{"compound": "Ta2MnRa3O9", "space_group": "P-3m1, No. 164", "method": "ML-r2SCAN+U", "hole mass [m_e]": 3}
{"compound": "Sr3CoInSi3O12", "space_group": "Ia-3", "method": "ML-r2SCAN+U", "hole mass [m_e]": 14}
{"compound": "Sn2CaF10", "space_group": "C2/c, No. 15", "method": "ML-r²SCAN", "hole mass [m_e]": 20}
{"compound": "Ag3SnF7", "space_group": "Cm", "method": "ML-r²SCAN", "hole mass [m_e]": 13}
{"compound": "V2RbAsO8", "space_group": "P-3, No. 147", "method": "ML-r²SCAN", "hole mass [m_e]": 5}
{"compound": "ZrBi2S5", "space_group": "Cmcm, No. 63", "method": "ML-r2SCAN+rVV10", "hole mass [m_e]": 0.6}
{"compound": "C16H17NO2S", "space_group": "P2_1, No. 4", "method": "ML-r2SCAN+rVV10", "hole mass [m_e]": 11}
{"compound": "RbPF6", "space_group": "R-3m", "method": "ML-r²SCAN", "hole mass [m_e]": 8}
{"compound": "Al5GaSe6", "space_group": "C2/m, No. 12", "method": "ML-r2SCAN+rVV10", "hole mass [m_e]": 0.7}
{"compound": "InF3", "space_group": "Pnma, No. 62", "method": "ML-r²SCAN", "hole mass [m_e]": 7}
{"compound": "Ag2Bi2PdO6", "space_group": "C2/m", "method": "ML-r²SCAN", "hole mass [m_e]": 1.7}
{"compound": "SnSr5Sb2", "space_group": "Pnma, No. 62", "method": "ML-r2SCAN+rVV10", "hole mass [m_e]": 0.8}
{"compound": "Sr6Zn3H26C12N28", "space_group": "C2/c, No. 15", "method": "ML-r2SCAN+rVV10", "hole mass [m_e]": 9}
{"compound": "Y3LiNaSiHO8", "space_group": "P-1, No. 2", "method": "ML-r²SCAN", "hole mass [m_e]": 6}
{"compound": "In2Ga3As3S3", "space_group": "P1", "method": "ML-HSE06 with spin-orbit coupling where it matters, averaged at 300 K, over all directions", "mean hole mass in HSE06 [mₑ]": 0.5}
{"compound": "ordered KCs0.5Li0.5Te", "space_group": "P1, No. 1", "method": "ML-r2SCAN+rVV10", "hole mass [m_e]": 2.8}
{"compound": "Zr2HfN4", "space_group": "Fd-3m, No. 227", "method": "ML-r²SCAN", "hole mass [m_e]": 0.7}
{"compound": "Cd2K3PO6", "space_group": "C2/m, No. 12", "method": "ML-r²SCAN", "hole mass [m_e]": 3}
{"compound": "Hg6CrSb6Br13", "space_group": "P3c1, No. 158", "method": "ML-r2SCAN+rVV10", "hole mass [m_e]": 1.5}
{"compound": "CeTl4S4", "space_group": "C2/m, No. 12", "method": "ML-r2SCAN+rVV10", "hole mass [m_e]": 1.1}
{"compound": "Li5AlTe4", "space_group": "Pmmn", "method": "ML-r²SCAN", "hole mass [m_e]": 0.9}
{"compound": "BiB2S4", "space_group": "P4/nnc, No. 126", "method": "ML-HSE06 with spin-orbit coupling where it matters, averaged at 300 K, over all directions", "mean hole mass in HSE06 [mₑ]": 1.1}
{"compound": "K2Rb2Nd4Nb3PdO17", "space_group": "P21", "method": "ML-r²SCAN", "hole mass [m_e]": 13}
{"compound": "H16C20N4ClO3", "space_group": "P-1, No. 2", "method": "ML-r2SCAN, averaged at 300 K, over all directions", "mean hole mass [mₑ]": 10}